Surrogate-model predictions

Formula	Symmetry	Case	Theory	Result
ZnSe	F-43m	Mn_i [+3], zinc-blende	surrogate r2SCAN	energy barrier for diffusion (excluding formation) 0.88 eV
WS2	-	interstitial Zr atom, q = 0, bulk 2H	ML-estimated r2SCAN	diffusion barrier 1.56 eV
HfO2	P21/c	Ni_Hf–V_Hf complex carrying total charge +2, monoclinic	ML-estimated r2SCAN	kinetic barrier to long-range diffusion 3.01 eV
BN	F-43m	+2 state of Se_int, zinc-blende	estimated HSE06	migration enthalpy 2.34 eV